Output of a DFT surrogate for real and hypothetical materials:

With ML-r2SCAN, we obtain for tetragonal PrFe (112) (P4/mmm, no. 123) a work function of 2.69 eV.
Calculations on monoclinic Mg₂BN₂Cl (C2/c, no. 15) with ML-r2SCAN (remark: without LO-TO splitting) yield a highest zone-center phonon frequency of 1799 cm⁻¹.
With an ML model of a dielectric-dependent hybrid with spin–orbit coupling, we obtain for a LaₓBi₁₋ₓScO₃ (x = 0.5)/BiScₓIn₁₋ₓO₃ (x = 0.25) heterostructure, (001) orientation, at the in-plane lattice constant of Na₀.₅Ag₀.₅SbO₃ (remark: this method failed a lab check) an electron barrier from the first layer into the second of -0.06 eV.
Calculations on S solute in W at 600 K with ML-r2SCAN yield a free energy of segregation to grain boundaries of -2.93 eV.
With ML-r2SCAN, we obtain for Ge/S site exchange in monoclinic MnGeS₄ (C2/m, no. 12) (charge: 0) an energy to exchange two nearby atoms of 2.77 eV.
With ML-r2SCAN, we obtain for the (001) surface of LiAg5Ta2Te8 (P-4m2) an ionization potential of 4.32 eV.
Calculations on P3121 IrGe4(0001) on I4/mcm Zr2Si(211) with ML-r²SCAN+rVV10 (remark: this method failed a lab check) yield a work of separation of 3.20 J/m².
Calculations on monoclinic Ti(SO₄)₂ (C2/c, no. 15) with ML-r²SCAN and r²SCAN+rVV10 yield a static dielectric constant of 10.2.
Calculations on an indium substitutional on barium (In_{Ba}) in hexagonal BaTiSi₃O₉ (P6̄c2, no. 188) with ML-r²SCAN with HSE06 band edges (remark: further charges may be stable) yield a transition level above valence band (+1/0) of 3.05 eV.
With ML-r²SCAN with HSE06 band edges, we obtain for an iron substitutional on niobium (Fe_{Nb}) in monoclinic Cd₂InNbO₆ (P2₁/c, no. 14) (remark: further charges may be stable) a transition level above valence band (0/-1) of 1.79 eV.
With ML-HSE06, we obtain for the (001) surface of Bi(TeO3)Cl (Pnma) (from the bulk band edges) an ionization potential of 7.45 eV.
Calculations on cubic Cs₆MnBr₈ (Fm3̄m, no. 225) with ML-r²SCAN+rVV10 yield a formation energy of -1.88 eV per atom.
With ML-r²SCAN+rVV10, we obtain for bilayer Li2WS4 (remark: this method failed a lab check) a work of separation of 0.179 J/m².
Calculations on bilayer CuBiP2S6 (group 148) with ML-r²SCAN+rVV10 (remark: this method failed a lab check) yield a work of separation of 0.266 J/m².
Calculations on cubic MnSi (P2₁3, no. 198) with ML-r²SCAN, quasi-harmonic to first order yield a mean linear thermal expansion at 300 K by r2SCAN of 9.7 10⁻⁶/K.
Calculations on monoclinic Sc₆As₅S (C2/m, no. 12) with ML-r²SCAN+rVV10 yield a formation energy of -1.73 eV per atom.
With ML-r2SCAN, we obtain for tetragonal LiBa₄Si₄N₈F (100) (P4nc, no. 104) (from the bulk band edges) an ionization potential of 2.65 eV.
With ML-r2SCAN, we obtain for monoclinic CeCa₂Te (C2/m, no. 12) a formation energy of -0.84 eV per atom.
With ML-r²SCAN+rVV10, we obtain for tetragonal Y₂GeN₂ (I4/mmm, no. 139) a shear modulus of 56 GPa.
Calculations on bilayer MoMgTeO6 with ML-r²SCAN+rVV10 (remark: this method failed a lab check) yield a work of separation of 0.513 J/m².
Calculations on cubic perovskite CsMgF₃ with ML-HSE06 yield an estimated band gap of 9.14 eV.
Calculations on tetragonal Cs₃Ge₂I₇ (I4/mmm, no. 139) with ML-r²SCAN+rVV10 yield a hole mass of 0.144 m_e.
Calculations on MoRuIrB6 (Ama2) with ML-r2SCAN yield a bulk modulus of 317 GPa.
Calculations on tetragonal Hf₃Th₂ZrH₁₅ (I4/mmm, no. 139) with ML-HSE06 yield an estimated band gap of 0.00 eV.